# Predictions of a model fitted to DFT

Pt3Ga (C2/m) was studied in ML-DFT-r2SCAN, where its αs (opaque sample) equals 39 %.
WAl2Ti4Ta2Hf5 (P-62m, hexagonal) was studied in ML-DFT-r2SCAN, where its αs (opaque sample) equals 40 %.
Within ML-DFT-r2SCAN, Y3ThAlZn3Si8 (P4/mmm) is found to have an αs (opaque sample) of 36 %.
Within ML-r²SCAN+rVV10, Bi3Li2Sb2 (C2/m, monoclinic) is found to have an αs (opaque sample) of 42 %.
Within ML-r²SCAN+rVV10, Sn2Ag26Zn4Li6Na (Cmmm, orthorhombic) is found to have an αs (opaque sample) of 18 %.
Within ML-DFT-r2SCAN, W2Rh5Mo2Ni3La6 (P4/n, tetragonal) is found to have an αs (opaque sample) of 41 %.
Within ML-DFT-r2SCAN, IrLa5Ca4 (C2/m, monoclinic) is found to have an αs (opaque sample) of 40 %.
Within ML-DFT-r2SCAN, In2PbFe2Y2B4 (Fmmm, orthorhombic) is found to have an αs (opaque sample) of 46 %.
Within ML-DFT-r2SCAN, In5CuLa6 (P-1, triclinic) is found to have an αs (opaque sample) of 41 %.
Within ML-DFT-r2SCAN, Zn5Ni4La2 (Fmmm, orthorhombic) is found to have an αs (opaque sample) of 40 %.
Sn4CuCr3Ta13Sr (C2/m, monoclinic) was studied in ML-DFT-r2SCAN, where its αs (opaque sample) equals 43 %.
Fe2Sc4Ge4C (P4mm, tetragonal) was studied in ML-DFT-r2SCAN, where its αs (opaque sample) equals 48 %.
Within ML-DFT-r2SCAN, La5PdGa4 (P4/mmm) is found to have an αs (opaque sample) of 38 %.
Al12Ni6Sr (R-3m, rhombohedral) was studied in ML-DFT-r2SCAN, where its αs (opaque sample) equals 39 %.
aurihydrargyrumite (Hg5Au6) was studied in ML-DFT-r2SCAN, where its αs (opaque sample) equals 26 %.
Within ML-DFT-r2SCAN, Ga3Pt12Co (R-3m, rhombohedral) is found to have an αs (opaque sample) of 36 %.
InPt4Tb (F-43m, cubic) was studied in ML-DFT-r2SCAN, where its αs (opaque sample) equals 41 %.
Within ML-DFT-r2SCAN, Zr12Y3Rb2N17 (I4/m, tetragonal) is found to have an αs (opaque sample) of 52 %.
Within ML-DFT-r2SCAN, Zr5CdSi3TcPb3 (Pmmm, orthorhombic) is found to have an αs (opaque sample) of 46 %.
In5PdPtK (Imm2, orthorhombic) was studied in ML-DFT-r2SCAN, where its αs (opaque sample) equals 33 %.
Ba5Sr7Zr3Zn6Pt2 (I-4m2) was studied in ML-DFT-r2SCAN, where its αs (opaque sample) equals 44 %.
Within ML-DFT-r2SCAN, MgRhCuSn2 (P4/nmm) is found to have an αs (opaque sample) of 35 %.
Within ML-DFT-r2SCAN, Ga2Mg3 (P4/mbm, tetragonal) is found to have an αs (opaque sample) of 22 %.
AlRh5V (P4/mmm, tetragonal) was studied in ML-DFT-r2SCAN, where its αs (opaque sample) equals 31 %.
Within ML-DFT-r2SCAN, GaPd8As2 (Immm, orthorhombic) is found to have an αs (opaque sample) of 38 %.
InCd3Ba2 (Cm, monoclinic) was studied in ML-r²SCAN+rVV10, where its αs (opaque sample) equals 42 %.
Ir3SrSi2 (P6/mmm, hexagonal) was studied in ML-DFT-r2SCAN, where its αs (opaque sample) equals 37 %.
Zn4Pd3MgLa2 (P-4m2, tetragonal) was studied in ML-DFT-r2SCAN, where its αs (opaque sample) equals 33 %.
Within ML-DFT-r2SCAN, low-temperature Ir2LaSi2 is found to have an αs (opaque sample) of 50 %.
Within ML-DFT-r2SCAN, Pt4Ti (P2/m) is found to have an αs (opaque sample) of 36 %.
Within ML-DFT-r2SCAN, CoNi4Rh4 (I4/mmm) is found to have an αs (opaque sample) of 26 %.
Rh2Ni5Co3AlBe (R-3m, rhombohedral) was studied in ML-DFT-r2SCAN, where its αs (opaque sample) equals 33 %.